amorphous Zr76Nb24 oxide; ML-r2SCAN meta-GGA (remark: a learned potential made the glass); ε_s 24.2
amorphous La20Sc36Se44; ML-r2SCAN meta-GGA (remark: a learned potential made the glass); ε_s 19.5